# Estimates from a network trained on simulations

- Si2Sr [Pnma]: ML-r²SCAN direction-averaged coefficient of linear thermal expansion (CLTE) at 300 K 15.2 10⁻⁶/K
- Sr5V3O12F [Pm]: ML-r2SCAN, quasi-harmonic to first order r2SCAN-calculated average linear thermal expansivity at T = 300 K 12.8 10⁻⁶/K
- In6PdSr [P4/mmm]: ML-r2SCAN+rVV10, quasi-harmonic to first order r2SCAN-calculated average linear thermal expansivity at T = 300 K 16.2 10⁻⁶/K
- H10C5N2O2 [P-1]: ML-r2SCAN, quasi-harmonic to first order r2SCAN-calculated average linear thermal expansivity at T = 300 K 24.0 10⁻⁶/K
- NNi [Pnma]: ML-r2SCAN, quasi-harmonic to first order r2SCAN-calculated average linear thermal expansivity at T = 300 K 8.2 10⁻⁶/K
- pyrite-type IrS2: ML-r2SCAN, quasi-harmonic to first order r2SCAN-calculated average linear thermal expansivity at T = 300 K 7.2 10⁻⁶/K
- GeMgSe4Tl2 [I-4]: ML-r2SCAN, quasi-harmonic to first order r2SCAN-calculated average linear thermal expansivity at T = 300 K 18.0 10⁻⁶/K
- O19Se6Sr4 [P-3m1]: ML-r2SCAN, quasi-harmonic to first order r2SCAN-calculated average linear thermal expansivity at T = 300 K 13.5 10⁻⁶/K
- Pd8Au2Sn [Fmm2]: ML-r2SCAN, quasi-harmonic to first order r2SCAN-calculated average linear thermal expansivity at T = 300 K 13.1 10⁻⁶/K
- Al24Ni7Sc4 [Cmce]: ML-r²SCAN direction-averaged coefficient of linear thermal expansion (CLTE) at 300 K 11.2 10⁻⁶/K
- CrZr [Cmcm]: ML-r2SCAN, quasi-harmonic to first order r2SCAN-calculated average linear thermal expansivity at T = 300 K 10.0 10⁻⁶/K
- HfSiTe [P4/nmm]: ML-r2SCAN+rVV10 direction-averaged coefficient of linear thermal expansion (CLTE) at 300 K 11.3 10⁻⁶/K
- ordered Ge0.5Si0.5Se2 [P2_1/c]: ML-r2SCAN, quasi-harmonic to first order r2SCAN-calculated average linear thermal expansivity at T = 300 K 17.6 10⁻⁶/K
- AlCo5Cr3Pt9Ta2 [P4/mmm]: ML-r2SCAN, quasi-harmonic to first order r2SCAN-calculated average linear thermal expansivity at T = 300 K 9.3 10⁻⁶/K
- P2SZr6 [C2/m]: ML-r²SCAN direction-averaged coefficient of linear thermal expansion (CLTE) at 300 K 7.9 10⁻⁶/K
- Ag2LiSn [Fm-3m]: ML-r2SCAN, quasi-harmonic to first order r2SCAN-calculated average linear thermal expansivity at T = 300 K 28.0 10⁻⁶/K
- Au3La3TaW [F-43m]: ML-r2SCAN, quasi-harmonic to first order r2SCAN-calculated average linear thermal expansivity at T = 300 K 10.2 10⁻⁶/K
- Cs4TeSe [P4/mmm]: ML-r2SCAN+rVV10, quasi-harmonic to first order r2SCAN-calculated average linear thermal expansivity at T = 300 K 24.7 10⁻⁶/K
- MgSb3Sr5 [P6_3/mcm]: ML-r²SCAN direction-averaged coefficient of linear thermal expansion (CLTE) at 300 K 18.5 10⁻⁶/K
- Ge2Pt [Pa-3]: ML-r²SCAN direction-averaged coefficient of linear thermal expansion (CLTE) at 300 K 11.4 10⁻⁶/K
- BiMnSbTe4 [I4]: ML-r2SCAN+rVV10 direction-averaged coefficient of linear thermal expansion (CLTE) at 300 K 16.1 10⁻⁶/K
- Sn4Se5 [P21/m]: ML-r2SCAN, quasi-harmonic to first order r2SCAN-calculated average linear thermal expansivity at T = 300 K 16.3 10⁻⁶/K
- Fe3In6Si4Y5 [I4_1/amd]: ML-r²SCAN direction-averaged coefficient of linear thermal expansion (CLTE) at 300 K 13.0 10⁻⁶/K
- AlCu2Mg [P6_3/mmc]: ML-r2SCAN, quasi-harmonic to first order r2SCAN-calculated average linear thermal expansivity at T = 300 K 15.3 10⁻⁶/K
- HgNdPd4 [F-43m]: ML-r2SCAN, quasi-harmonic to first order r2SCAN-calculated average linear thermal expansivity at T = 300 K 13.7 10⁻⁶/K
- B2HfO6Sr [R-3c]: ML-r²SCAN direction-averaged coefficient of linear thermal expansion (CLTE) at 300 K 4.1 10⁻⁶/K
- Fe2Zn3 [I4/mmm]: ML-r2SCAN, quasi-harmonic to first order r2SCAN-calculated average linear thermal expansivity at T = 300 K 16.5 10⁻⁶/K
- BCuSe2 [I-42d]: ML-r²SCAN direction-averaged coefficient of linear thermal expansion (CLTE) at 300 K 9.7 10⁻⁶/K
- GeHgLi2S4SeSr [P2_1/c]: ML-r²SCAN direction-averaged coefficient of linear thermal expansion (CLTE) at 300 K 19.0 10⁻⁶/K
- Sn3Y5 [Pnma]: ML-r2SCAN, quasi-harmonic to first order r2SCAN-calculated average linear thermal expansivity at T = 300 K 10.9 10⁻⁶/K
- Ca2O4Zr [Pbca]: ML-r2SCAN, quasi-harmonic to first order r2SCAN-calculated average linear thermal expansivity at T = 300 K 8.1 10⁻⁶/K
- ordered Cd0.25Zn0.75Se [P-43m]: ML-r²SCAN direction-averaged coefficient of linear thermal expansion (CLTE) at 300 K 7.3 10⁻⁶/K